## glassy lanthanum silicon yttrium titanium oxide (Si/(La+Si+Y+Ti) = 0.21, Y/(La+Si+Y+Ti) = 0.12, Ti/(La+Si+Y+Ti) = 0.07)
an ML model of a learned potential results
specific mass: 5.31 g/cc